# ML estimates for known or invented materials

Ge₂OH₂ (space group No. 11); ML-r²SCAN+rVV10 shifted to the HSE06 gap; birefringence at long wavelengths: 0.29
C₁₀H₁₈Mn₂N₄O₁₀ (space group No. 2); ML-r²SCAN+rVV10 shifted to the HSE06 gap; birefringence at long wavelengths: 0.172
LaPaO5 (space group C2/c); ML-r²SCAN shifted to the HSE06 gap; birefringence at long wavelengths: 0.159
MgMnTe₄ (space group No. 14); ML-r²SCAN+rVV10 shifted to the HSE06 gap; birefringence at long wavelengths: 0.237
KAgCeBr₆ (space group No. 163); ML-r²SCAN+rVV10 shifted to the HSE06 gap; birefringence at long wavelengths: 0.095
Sr₄Bi₆O₁₃ (space group No. 38); ML-r²SCAN shifted to the HSE06 gap; birefringence at long wavelengths: 0.103
SiH₄AgClN₂S (space group No. 61); ML-r²SCAN+rVV10 shifted to the HSE06 gap; birefringence at long wavelengths: 0.060
Ag₂Sc₂GeO₆ (space group No. 12); ML-r²SCAN shifted to the HSE06 gap; birefringence at long wavelengths: 0.069
Na₂PuAsSe₄ (space group No. 10); ML-r²SCAN+rVV10 shifted to the HSE06 gap; birefringence at long wavelengths: 0.40
Rb₂CeAg₂O₄ (space group No. 12); ML-r²SCAN+rVV10 shifted to the HSE06 gap; birefringence at long wavelengths: 0.208
Bi₂PtTeS₆ (space group No. 2); ML-r²SCAN+U shifted to the HSE06 gap; birefringence at long wavelengths: 0.51
K₃Li₂Ca₆AgAs₆ (space group No. 1); ML-r²SCAN+rVV10 shifted to the HSE06 gap; birefringence at long wavelengths: 0.076
Tb(OH)₃ (space group No. 176); ML-r²SCAN shifted to the HSE06 gap; birefringence at long wavelengths: 0.0225
CaSn₂Se₂O₇ (space group No. 155); ML-r²SCAN shifted to the HSE06 gap with spin–orbit coupling; birefringence at long wavelengths: 0.124
Ba₄SbAsO (space group No. 63); ML-r²SCAN+rVV10 shifted to the HSE06 gap; birefringence at long wavelengths: 0.081
TiInAt₂I (space group No. 63); ML-r²SCAN shifted to the HSE06 gap with spin–orbit coupling; birefringence at long wavelengths: 0.37
Ge₃GdIrO₆ (space group No. 167); ML-r²SCAN shifted to the HSE06 gap; birefringence at long wavelengths: 0.069
HgAgBiS3 (space group P21/m); ML-r²SCAN shifted to the HSE06 gap with spin–orbit coupling; birefringence at long wavelengths: 0.30
RbSrBrCl2 (space group P4/mbm); ML-r²SCAN+rVV10 shifted to the HSE06 gap; birefringence at long wavelengths: 0.0131
Fr₂Ag₂PuS₄ (space group No. 12); ML-r²SCAN+rVV10 shifted to the HSE06 gap; birefringence at long wavelengths: 0.34
YMgCdS₄ (space group No. 15); ML-r²SCAN shifted to the HSE06 gap; birefringence at long wavelengths: 0.226
Cs₂AuSbS₄ (space group No. 57); ML-r²SCAN+rVV10 shifted to the HSE06 gap; birefringence at long wavelengths: 0.170
Sr5MnCo3H8N27 (space group Pbcm); ML-r²SCAN shifted to the HSE06 gap; birefringence at long wavelengths: 0.271
PbYAuS₃ (space group No. 148); ML-r²SCAN shifted to the HSE06 gap; birefringence at long wavelengths: 0.160
Cs6Mg3Po6Te2W (space group P-1); ML-r²SCAN shifted to the HSE06 gap with spin–orbit coupling; birefringence at long wavelengths: 0.155
NiS₂Br₅Cl₅ (space group No. 148); ML-r²SCAN+U+rVV10 shifted to the HSE06 gap; birefringence at long wavelengths: 0.144
Zr₂SiO₆ (space group No. 2); ML-r²SCAN shifted to the HSE06 gap; birefringence at long wavelengths: 0.069
C₂₈H₁₆N₁₀CuTe₄ (space group No. 82); ML-r²SCAN+rVV10 shifted to the HSE06 gap; birefringence at long wavelengths: 0.234
Ca₂BSb₂Te₃AsO₆ (space group No. 1); ML-r²SCAN+rVV10 shifted to the HSE06 gap; birefringence at long wavelengths: 0.86
ZrTe₂Br₅ (space group No. 12); ML-r²SCAN+rVV10 shifted to the HSE06 gap; birefringence at long wavelengths: 0.60
VMo₃₁O₄₈ (space group No. 146); ML-r²SCAN+U shifted to the HSE06 gap; birefringence at long wavelengths: 0.0190
Na3Zr3Ag3SnS10 (space group P-1); ML-r²SCAN+rVV10 shifted to the HSE06 gap; birefringence at long wavelengths: 0.31